Estimates for ideal, clean interfaces

TiAl(101) on TiAl-ended Ti3AlN(111) by surrogate r2SCAN+rVV10 (remark: this method has passed no lab check, and failed one on pairs that react) => work of separation 4 J/m²
Sn(101)/RuB2(001) junction by surrogate r2SCAN+rVV10 => work of separation 2.8 J/m²
TiW(111) [bcc (111)]/TaAs(101) junction by surrogate r2SCAN+rVV10 => work of separation 3.8 J/m²
LaCuO3(01-12)/Cr(100) junction by surrogate r2SCAN+rVV10 => work of separation 6 J/m²
R-3c LaCuO3(01-12) on Pm-3m CuAu3(100) by surrogate r2SCAN+rVV10 => work of separation 2.7 J/m²
YCu5(0001)/NdSe(100) junction by surrogate r2SCAN+rVV10 => work of separation 1.7 J/m²
NiSi2(111)/TiS3(10-1) junction by surrogate r2SCAN+rVV10 (remark: this method failed a lab check: work of separation) => work of separation 0.9 J/m²
Fm-3m TaC(100) on P42/mnm MgF2(110) by surrogate r2SCAN+rVV10 (remark: this method failed a lab check: work of separation) => work of separation 0.9 J/m²
Sb2Se3(100)/ZrOS(110) junction by surrogate r2SCAN+rVV10 => work of separation 0.4 J/m²
Rh(111) on CaTiO3(100) by surrogate r2SCAN+rVV10 (remark: this method failed a lab check: a work of adhesion's change between two substrates) => work of separation 1.2 J/m²
TmTl(110)/LaRh2(111) junction by surrogate r2SCAN+rVV10 => work of separation 2.4 J/m²
R-3m PtCoO2(01-12) on Pm-3m RuAl(110) by surrogate r2SCAN+rVV10 => work of separation 2.9 J/m²
cubic GaN(110)/Ca3SiO(100) junction by surrogate r2SCAN+rVV10 => work of separation 1.5 J/m²
TiN(100)/cubic HfO2(111) junction by surrogate r2SCAN+rVV10 (remark: this method failed a lab check: work of separation) => work of separation 1.5 J/m²
Fe3C(010)/trigonal La2O3(0001) junction by surrogate r2SCAN+rVV10 (remark: this method failed a lab check: work of separation) => work of separation 1.7 J/m²
ZrB12(100)/IrGe(001) junction by surrogate r2SCAN+rVV10 => work of separation 2.8 J/m²